Estimates, from a fitted model

Columns: ML-estimated energy gap [eV]; ML-estimated room-temperature thermal conductivity [W/(cm K)]
Ce₀.₆La₂.₄AsS₅Br₂, 2.4, 0.0079
N₂IO, 2.3, 0.0212
Ba2TbInSe5, 2.3, 0.0072
Gd₀.₀₁Dy₀.₉₉VO₄, 3.7, 0.077
CsPbBr₀.₁₈Cl₂.₈₂, 2.9, 0.00370
Gd0.83Sc3.17S6, 1.7, 0.0181
Mg0.63Cd0.37Se, 3.1, 0.0268
HgAg₂SiSe₄, 1.5, 0.00328